- monoclinic MoNb<sub>2</sub>VAs (space group P2<sub>1</sub>, no. 4): ML-r2SCAN imaginary part of the interband dielectric function at 0.75 eV 68
- orthorhombic BaSc<sub>4</sub>S<sub>6</sub> (space group Cmcm, no. 63): ML-r2SCAN+rVV10 imaginary part of the interband dielectric function at 0.75 eV 10.0
- monoclinic Zn<sub>18</sub>Si<sub>3</sub>Ir<sub>20</sub>Pd<sub>2</sub> (space group Cm, no. 8): ML-r2SCAN imaginary part of the interband dielectric function at 0.75 eV 42.2
- trigonal Zn<sub>9</sub>Sr<sub>2</sub>O<sub>4</sub> (space group P-3c1, no. 165): ML-r2SCAN imaginary part of the interband dielectric function at 0.75 eV 19.2
- cubic YScSi<sub>4</sub> (space group F-43m, no. 216): ML-r2SCAN imaginary part of the interband dielectric function at 0.75 eV 46.2
- cubic V<sub>15</sub>Co (space group Pm-3m, no. 221): ML-r2SCAN imaginary part of the interband dielectric function at 0.75 eV 33.8
- orthorhombic Ta<sub>5</sub>Ru<sub>6</sub>Zn (space group Cmmm, no. 65): ML-r2SCAN imaginary part of the interband dielectric function at 0.75 eV 38.2
- orthorhombic Ca<sub>3</sub>Sn<sub>4</sub>Pt<sub>7</sub>Rh<sub>6</sub> (space group Immm, no. 71): ML-r2SCAN imaginary part of the interband dielectric function at 0.75 eV 57
- monoclinic La<sub>2</sub>Ni<sub>2</sub>Si (space group C2/c, no. 15): ML-r2SCAN imaginary part of the interband dielectric function at 0.75 eV 48.5
- orthorhombic Ca<sub>4</sub>SiS<sub>2</sub> (space group Cmcm, no. 63): ML-r2SCAN imaginary part of the interband dielectric function at 0.75 eV 4.06
- rhombohedral Ca<sub>2</sub>In<sub>7</sub>Ag<sub>3</sub>Bi<sub>3</sub>Pd<sub>4</sub> (space group R-3m, no. 166): ML-r2SCAN+rVV10 imaginary part of the interband dielectric function at 0.75 eV 58
- hexagonal BaPt<sub>4</sub>In<sub>6</sub> (space group P-6m2, no. 187): ML-r2SCAN imaginary part of the interband dielectric function at 0.75 eV 64
- ZrW3Ge2 (space group P63/mmc): ML-r2SCAN imaginary part of the interband dielectric function at 0.75 eV 49.3
- BaAuGeTe3 (space group P21/m): ML-r2SCAN+rVV10 imaginary part of the interband dielectric function at 0.75 eV 10.4
- orthorhombic Ni<sub>2</sub>PuIn<sub>3</sub> (space group Cmmm, no. 65): ML-r2SCAN imaginary part of the interband dielectric function at 0.75 eV 47.8
- orthorhombic V<sub>5</sub>NbRu<sub>6</sub> (space group Immm, no. 71): ML-r2SCAN imaginary part of the interband dielectric function at 0.75 eV 55
- orthorhombic Ce<sub>2</sub>Ni<sub>7</sub>P<sub>4</sub> (space group Pmn2<sub>1</sub>, no. 31): ML-r2SCAN imaginary part of the interband dielectric function at 0.75 eV 45.9
- monoclinic Sc<sub>7</sub>Mn<sub>3</sub> (space group C2/m, no. 12): ML-r2SCAN imaginary part of the interband dielectric function at 0.75 eV 40.6
- tetragonal Y<sub>2</sub>Ba<sub>3</sub>ZnGe<sub>4</sub> (space group P-4m2, no. 115): ML-r2SCAN imaginary part of the interband dielectric function at 0.75 eV 14.1
- rhombohedral Ni<sub>15</sub>Ge<sub>10</sub>Pd<sub>4</sub>Pt<sub>6</sub> (space group R-3m, no. 166): ML-r2SCAN imaginary part of the interband dielectric function at 0.75 eV 51
- AlAu2Co (space group Immm): ML-r2SCAN imaginary part of the interband dielectric function at 0.75 eV 33.3
- hexagonal Zr<sub>3</sub>Pd<sub>2</sub>PtZn<sub>3</sub> (space group P-62m, no. 189): ML-r2SCAN imaginary part of the interband dielectric function at 0.75 eV 48.0
- trigonal OZnPd<sub>2</sub>Ga<sub>2</sub> (space group P-3m1, no. 164): ML-r2SCAN imaginary part of the interband dielectric function at 0.75 eV 29.2
- Sc5TiCu4 (space group P4/mmm): ML-r2SCAN imaginary part of the interband dielectric function at 0.75 eV 48.3